According to ML-DFT-r2SCAN, orthorhombic Sc2Ta6Sn5Au8 (Fdd2, no. 43) has an estimated bandgap of 0.11 eV.
At the ML-HSE06, on the structure from B3LYP level, orthorhombic CdZnSbAs (Pca21, no. 29) shows a high-frequency dielectric constant (HSE06) of 17.8.